Within ML-r²SCAN, CuSnSb2 (space group I-42d) is found to have a predicted band gap of 0.00 eV.
Within ML-r²SCAN, Y2(CN2)NCl (space group Cmmm) is found to have a predicted band gap of 2.19 eV.
Within ML-r²SCAN, Ca6SnGe2Pd3S12 (space group I-42m) is found to have a predicted band gap of 1.44 eV.
Within ML-r²SCAN, Mg18Ti2ZnH3 (space group Amm2) is found to have a predicted band gap of 0.00 eV.
Within ML-r2SCAN+rVV10, K2NdHf3P2Pb3S16 (space group Cc) (remark: 4f levels left out) is found to have a predicted band gap of 0.76 eV.
Ba18Ag3Ge8Mo6N21 (space group P4/mmm) was studied in ML-r²SCAN, where its predicted band gap equals 0.00 eV.
Within ML-r2SCAN+U, GeMoO4 (space group Cmmm) is found to have a predicted band gap of 0.96 eV.
Within ML-r²SCAN, La6NiIr2Pt (space group R3) is found to have a predicted band gap of 0.00 eV.